Surrogate-model predictions

When Fe migration by the interstitial mechanism in Al2O3 in R-3c (corundum, charge +1) is calculated with surrogate DFT (r2SCAN), the migration barrier is 2.74 eV.